| crystal | symmetry | method | remark | estimated energy gap [eV] |
|---|---|---|---|---|
| In6TeSe9S2 | P4/mmm | ML-HSE06 | - | 0.44 |
| BiSbO2S | R-3c | ML-HSE06 | - | 1.70 |
| KCoRhSe3 | P21/m | ML-HSE06 | - | 1.63 |
| Be2I3Cl | Cm | ML-HSE06 | - | 5.29 |
| KTlO | C2/m | ML-HSE06 | - | 2.01 |
| CsRbReH9 | Pnma | ML-HSE06 | - | 6.25 |
| SrCaPa2O8 | P2/m | ML-HSE06 | - | 3.82 |
| NH4SbF6 | C2/c | ML-HSE06 | - | 7.14 |
| CsMgScSe3 | P21/m | ML-HSE06 | - | 2.75 |
| Sb(SeO4)F3 | P213 | ML-HSE06 | - | 4.83 |
| Ge3Se5F2 | P-1 | ML-HSE06 | - | 2.32 |
| Ba3InLa9O18 | P63/m | ML-HSE06 | - | 4.57 |
| NaSi9Bi8O32 | P4322 | ML-HSE06 | - | 0.13 |
| Ba3N2 | R32 | ML-DD-RSH-CAM | - | 1.12 |
| Lu3PaW2O13 | C2/m | an ML model of an optimally tuned hybrid with spin-orbit coupling | - | 4.42 |
| monoclinic Rb2MoO4 | - | ML-DD-r2SCANH with spin-orbit coupling | - | 8.21 |
| Be2VTc3O8 | I-4m2 | ML-HSE06 | - | 1.15 |
| MgCd4O5 | P-6m2 | ML-HSE06 | - | 1.14 |
| SnSi7 | Cmcm | ML-HSE06 | - | 0.66 |
| PbLaPdS3 | Cmcm | ML-HSE06 | - | 0.00 |
| MgHfZrZn | F-43m | ML-HSE06 | - | 0.00 |
| Sr2YNi2GaO7 | Ima2 | ML-HSE06 | - | 2.92 |
| Rb2TaTcO5F | Cmmm | ML-HSE06 | - | 2.23 |
| CsNa2PS4 | I-42m | ML-HSE06 | - | 3.78 |
| ZnIn3Ge3S10 | C2 | ML-DD-RSH-CAM with spin-orbit coupling | - | 1.99 |
| BeSe | Fm-3m | ML-DD-RSH-CAM with spin-orbit coupling | - | 1.21 |
| Pm4Ge3 | I-43d | ML-HSE06 | 4f levels left out | 0.00 |
| LiRuF5 | C2/c | ML-HSE06 | - | 2.77 |
| Zn3ScSm2Te6 | P-43m | ML-HSE06 | 4f levels left out | 0.00 |
| Ag2Mg2SiO5 | C2 | ML-HSE06 | - | 2.25 |
| KVO3 | C2/c | an ML model of an optimally tuned hybrid | - | 6.39 |
| CsMnPdF5 | Imma | ML-HSE06 | - | 2.00 |